Machine-learning estimates, not calculations

1. monoclinic HfO₂, selenium–iron defect pair (Se_O–Feᵢ): ML-HSE06 (remark: shallow levels aren't counted) charge-state transition level (0/-1) referenced to the VBM 5.3 eV